formula  theory  barrier height for holes going from ZrO2 to NaHF2 [eV]
rhombohedral NaHF2 (11-20) with a monoclinic ZrO2 (11-1) overlayer  ML-r2SCAN+rVV10 with HSE06 band edges  3.18